Surrogate-model predictions

1. HfZrO4 in Pc, Re on Zr's site next to interstitial O, an ordered alloy: ML-HSE06 (remark: shallow levels aren't counted) (-4/-5) CTL above the VBM 5.21 eV
2. 4H-silicon carbide in #186, Cr interstitial complexed with As substituting for C: ML-estimated HSE06 (remark: shallow levels aren't counted) (+2/+1) CTL above the VBM 1.83 eV